Estimates from a network trained on simulations (not first-principles results).

ML-r²SCAN with HSE06 band edges run on VSrF₇ [P2₁/m], W atom occupying a vanadium lattice site (W_{V}) (remark: further charges may be stable) finished: ε(0/-) − Ev = 4.80 eV
ML-r²SCAN run on amorphous Ta72Co20Zn8 (remark: a learned potential made the glass; the modulus is about 15% above a fully relaxed glass's) finished: elastic modulus = 142 GPa
ML-r²SCAN with HSE06's shift run on non-crystalline Ti₀.₉₆Ca₀.₀₄OxNy (N/(N+O) = 0.27) (remark: a learned potential made the glass; this method failed a lab check) finished: predicted Eg (Tauc) = 3.18 eV
ML-HSE06 + SOC run on Hg₀.₁₂₅Zn₀.₅Cd₀.₃₇₅S₀.₆₈₇₅Se₀.₃₁₂₅/Al₀.₂₅Ga₀.₇₅As₀.₆₂₅Sb₀.₃₇₅ heterostructure on a (001) In₀.₇₅Al₀.₂₅As substrate (remark: this method failed a lab check) finished: valence band offset Ev(Hg₀.₁₂₅Zn₀.₅Cd₀.₃₇₅S₀.₆₈₇₅Se₀.₃₁₂₅) − Ev(Al₀.₂₅Ga₀.₇₅As₀.₆₂₅Sb₀.₃₇₅) = -1.19 eV
ML-HSE run on (110) SbIrSe surface [P2₁3], from the bulk band edges finished: ionization potential = 5.55 eV
ML-r²SCAN with HSE06's shift run on amorphous Pd38Bi31Ba31 oxide (remark: a learned potential made the glass; this method failed a lab check) finished: predicted Eg (Tauc) = 3.02 eV
an ML model of a dielectric-dependent hybrid + SOC run on BaTiO₃/SrₓPb₁₋ₓHfO₃ (x = 0.5) heterostructure on a (001) PbHfO₃ substrate (remark: this method failed a lab check) finished: valence band offset Ev(BaTiO₃) − Ev(Sr₀.₅Pb₀.₅HfO₃) = -0.39 eV
ML-r²SCAN run on Cu₂RhBa₄ [R-3m] finished: plasma frequency = 2.45 eV